Estimated by a model fitted to DFT

| compound | space group | case | theory | remark | result |
|---|---|---|---|---|---|
| 2H-WS$_{2}$ | - | silicon-for-tungsten substitution complexed with a titanium-for-tungsten substitution | ML-predicted HSE06 | - | pairing energy for $\mathrm{Si_{W}}^{-}$ + $\mathrm{Ti_{W}}^{2-}$ -> ($\mathrm{Si_{W}}$–$\mathrm{Ti_{W}}$)$^{3-}$ (> 0 is attractive) -0.82 eV |
| alpha-Al$_{2}$O$_{3}$ | R$\bar{3}$c | chlorine-for-oxygen substitution complexed with nitrogen in an interstitial position | estimated HSE06 | - | pairing energy for $\mathrm{Cl_{O}}^{+}$ + $\mathrm{N_{i}}^{2+}$ -> ($\mathrm{Cl_{O}}$–$\mathrm{N_{i}}$)$^{3+}$ (> 0 is attractive) -0.59 eV |
| C | Fd-3m | Ti migration by the interstitial mechanism, diamond-cubic, charge +2 | estimated r2SCAN | - | migration barrier 2.34 eV |
| 2H-WSe$_{2}$ | - | fluorine-for-selenium substitution complexed with a rhenium-for-tungsten substitution | ML-predicted HSE06 | - | pairing energy for $\mathrm{F_{Se}}^{0}$ + $\mathrm{Re_{W}}^{0}$ -> ($\mathrm{F_{Se}}$–$\mathrm{Re_{W}}$)$^{0}$ (> 0 is attractive) 0.61 eV |
| wurtzite GaN | - | magnesium-for-gallium substitution complexed with vanadium in an interstitial position | ML-HSE06 | - | pairing energy for Fermi level at the valence band maximum (> 0 is attractive) 1.79 eV |
| orthorhombic Si$_{2}$N$_{2}$O | Cmc2$_{1}$ | silver-for-silicon substitution complexed with lithium in an interstitial position | surrogate HSE06 | - | pairing energy for $\mathrm{Ag_{Si}}^{-}$ + $\mathrm{Li_{i}}^{+}$ -> ($\mathrm{Ag_{Si}}$–$\mathrm{Li_{i}}$)$^{0}$ (> 0 is attractive) 1.63 eV |
| ferroelectric orthorhombic HfO$_{2}$ | - | silicon-for-oxygen substitution complexed with a tantalum-for-hafnium substitution | ML-estimated HSE06 | - | pairing energy for $\mathrm{Si_{O}}^{2-}$ + $\mathrm{Ta_{Hf}}^{3-}$ -> ($\mathrm{Si_{O}}$–$\mathrm{Ta_{Hf}}$)$^{5-}$ (> 0 is attractive) 0.23 eV |
| wurtzite ZnO | P6$_{3}$mc | calcium-for-zinc substitution complexed with nitrogen in an interstitial position | estimated HSE06 | shallow levels aren't counted | trap level E$_{t}$ − E$_{v}$ (2+/+) 0.45 eV |
| diamond cubic Si | - | substitutional platinum dopant complexed with vanadium in an interstitial position | ML-HSE06 | - | pairing energy for Fermi level in the middle of the gap (> 0 is attractive) 1.24 eV |
| bixbyite In$_{2}$O$_{3}$ | Ia$\bar{3}$ | chlorine-for-oxygen substitution complexed with a vacancy on the indium sublattice | ML-HSE06 | - | pairing energy for $\mathrm{Cl_{O}}^{+}$ + $\mathrm{V_{In}}^{+}$ -> ($\mathrm{Cl_{O}}$–$\mathrm{V_{In}}$)$^{2+}$ (> 0 is attractive) 1.08 eV |
| tetragonal SnO | P4/nmm | migration of the antimony interstitial, q=+1 | ML-estimated HSE06 | - | migration barrier 0.8 eV |
| α-quartz GeO$_{2}$ | P3$_{1}$21 | calcium-for-germanium substitution complexed with a tungsten-for-germanium substitution | estimated HSE06 | - | pairing energy for $\mathrm{Ca_{Ge}}^{2-}$ + $\mathrm{W_{Ge}}^{+}$ -> ($\mathrm{Ca_{Ge}}$–$\mathrm{W_{Ge}}$)$^{-}$ (> 0 is attractive) 1.84 eV |
| 3C-SiC | F$\bar{4}$3m | germanium-for-silicon substitution complexed with a vacancy on the silicon sublattice | ML-HSE06 | - | pairing energy for Fermi level in the middle of the gap (> 0 is attractive) -0.03 eV |
| zinc-blende GaAs | F-43m | Hf on Ga's site next to interstitial Na | estimated HSE06 | - | pairing energy for $\mathrm{Hf_{Ga}}^{+}$ + $\mathrm{Na_{i}}^{+}$ -> ($\mathrm{Hf_{Ga}}$–$\mathrm{Na_{i}}$)$^{2+}$ (> 0 is attractive) -0.24 eV |
| anatase (TiO$_{2}$) | - | arsenic-for-titanium substitution complexed with a hafnium-for-titanium substitution | surrogate HSE06 | shallow levels aren't counted | trap level E$_{t}$ − E$_{v}$ (+/-) 3.33 eV |
| wurtzite AlN | P6$_{3}$mc | migration of the tantalum interstitial, q=+1 | ML-estimated r2SCAN | - | migration barrier 1.92 eV |
| zincblende ZnTe | F$\bar{4}$3m | migration of the silicon interstitial, q=0 | ML-estimated r2SCAN | - | migration barrier 0.55 eV |
| Cu2O | Pn-3m | F migration by the interstitial mechanism, cuprite, charge +1 | ML-HSE06 | - | migration barrier 1.31 eV |
| zircon-type ZrSiO$_{4}$ | I4$_{1}$/amd | diffusion of the $\mathrm{C_{O}}$-$\mathrm{V_{O}}$ complex, q=0 | ML-estimated r2SCAN | - | migration barrier 2.25 eV |
| monoclinic InGaZnO$_{4}$ | P2/m | sodium-for-indium substitution complexed with a tin-for-gallium substitution, alloy in an ordered configuration | estimated HSE06 | - | pairing energy for $\mathrm{Na_{In}}^{0}$ + $\mathrm{Sn_{Ga}}^{+}$ -> ($\mathrm{Na_{In}}$–$\mathrm{Sn_{Ga}}$)$^{+}$ (> 0 is attractive) 0.17 eV |
| YF3 | Pnma | B migration by the interstitial mechanism, orthorhombic, charge +3 | ML-HSE06 | - | migration barrier 1.09 eV |
| zincblende AlAs | F$\bar{4}$3m | migration of the gallium interstitial, q=+1 | estimated HSE06 | - | migration barrier 1.23 eV |
| beta-Ga$_{2}$O$_{3}$ | C2/m | calcium-for-gallium substitution complexed with cobalt in an interstitial position | ML-HSE06 | - | pairing energy for $\mathrm{Ca_{Ga}}^{-}$ + $\mathrm{Co_{i}}^{+}$ -> ($\mathrm{Ca_{Ga}}$–$\mathrm{Co_{i}}$)$^{0}$ (> 0 is attractive) 0.59 eV |
| monoclinic ZrO2 | P21/c | Be on Zr's site next to Nb on Zr's site | ML-HSE06 | - | pairing energy for $\mathrm{Be_{Zr}}^{2-}$ + $\mathrm{Nb_{Zr}}^{+}$ -> ($\mathrm{Be_{Zr}}$–$\mathrm{Nb_{Zr}}$)$^{-}$ (> 0 is attractive) 0.65 eV |